Properties predicted by machine learning for known or invented materials (not calculations)

Ac2O2Se in P-3m1, trigonal, substitutional Ge impurity at the Ac site
functional: ML-HSE06
remark: further charges may be stable
transition level above valence band (+1/0): 1.49 eV

CeFeCu in Imma, orthorhombic, neutral Cu-site vacancy, Cu-rich conditions
functional: ML-r2SCAN
formation energy: 1.18 eV

Fr2GaAgSb6 in F-43m, cubic
functional: ML-r2SCAN+rVV10
formation energy: -0.20 eV per atom

La3ZnTiS7 in P63, hexagonal
functional: ML-r2SCAN
hole mass: 4.1 m_e

Tl3Cr5GeO14 in P4/mmm, tetragonal
functional: ML-r2SCAN+rVV10
formation energy: -1.81 eV per atom

Ca2MgF6 in P42/mnm, tetragonal
functional: ML-r2SCAN
remark: without LO-TO splitting
highest zone-center phonon frequency: 524 cm⁻¹

BiPd2Te2 (0001) surface in P63/mmc, hexagonal
functional: ML-r2SCAN
work function: 5.01 eV

Sr2MgPdO5 in Cmc21, orthorhombic
functional: ML-r2SCAN
hole mass: 3.01 m_e

BaMnTi6 in P4/mmm, tetragonal
functional: ML-r2SCAN
plasma frequency: 2.60 eV

strontium thioindate (SrIn2S4) in Pnma, orthorhombic, substitutional Se impurity at the S site, defect formation energy minimized over growth conditions
functional: ML-r2SCAN with HSE06 band edges
remark: further charges may be stable
formation energy with Fermi level in mid gap: 0.20 eV

Ca16SnGe15O48 in P-1, triclinic
functional: ML-HSE06
electronic permittivity: 3.83

BaCr2As2 in I4/mmm, tetragonal
functional: ML-r2SCAN
resistivity at 300 K: 59 μΩ cm

Ba4Ni in Cmce, orthorhombic
functional: ML-r2SCAN
predicted band gap: 0.00 eV

glassy Si0.57P0.35Mg0.08O2.1
functional: ML-r2SCAN+rVV10
remark: a learned potential made the glass
formation energy: -2.72 eV/atom

P42/mnm RuO2(101) on P63/mmc Ru(0001)
functional: ML-r2SCAN+rVV10
remark: this method failed a lab check
work of separation: 3.40 J/m²

PbSnO3–NaTaO3 heterointerface, (001) orientation, at the in-plane lattice constant of SrZr0.75Sn0.25O3
functional: an ML model of a dielectric-dependent hybrid + SOC
remark: this method failed a lab check
hole barrier from the first layer into the second: 0.45 eV

Sr17Ni3Ag4Au4 in P4/n, tetragonal
functional: ML-r2SCAN
plasma frequency: 1.80 eV

NaSr6O6F (10-11) surface in R-3, rhombohedral, from the bulk band edges
functional: ML-r2SCAN
ionization potential: 3.96 eV

amorphous Te30Hf29Zr21Si20 oxide
functional: ML-r2SCAN+rVV10
remark: a learned potential made the glass
formation energy: -2.74 eV/atom

glassy Hf0.69Ti0.31Ox
functional: ML-r2SCAN+rVV10
remark: a learned potential made the glass
density: 7.92 g/cm³

CdZnTe2 (001) surface in P-4m2, tetragonal, from the bulk band edges
functional: ML-HSE06
ionization potential: 5.39 eV

Ba2Pd6AgGe in C2/m, monoclinic
functional: ML-r2SCAN
plasma frequency: 2.98 eV

CrI3(0001) [R-3]/SiC(111)B [F-43m] stack
functional: ML-r2SCAN+rVV10 with HSE06 band edges
valence offset (film less substrate): -0.23 eV

Y6InAs2Se3 in C2/m
functional: ML-HSE06
predicted band gap: 0.00 eV

Bi2ZnCrO6 in P1, (012) surface, from the bulk band edges
functional: ML-HSE06
ionization potential: 6.10 eV

Ni2Si(100) [Pnma] on top of SrO(100) [Fm-3m]
functional: ML-r2SCAN+rVV10 with HSE06 band edges
remark: this method failed a lab check
electron barrier: 1.58 eV

TaNi2(001) [I4/mmm] covered by ZnSiN2(100) [Pna21]
functional: ML-r2SCAN+rVV10
remark: this method failed a lab check
work of separation: 3.27 J/m²

NaCaPaO4 in Imma, orthorhombic
functional: ML-r2SCAN
hole mass: 2.96 m_e

glassy silicon boron oxynitride (Si0.9B0.1O0.294N1.104)
functional: ML-r2SCAN+rVV10
remark: a learned potential made the glass
Young's modulus: 219 GPa

AcCr3(BO3)4 in R32, rhombohedral
functional: ML-r2SCAN+U
remark: without LO-TO splitting
highest zone-center phonon frequency: 1322 cm⁻¹

TeSe in P3221, trigonal
functional: ML-r2SCAN
electronic permittivity by r2SCAN: 16.7

amorphous Al63Si33Sr4 oxynitride with 23% N
functional: ML-HSE06
remark: a learned potential made the glass
predicted gap with tail states: 4.37 eV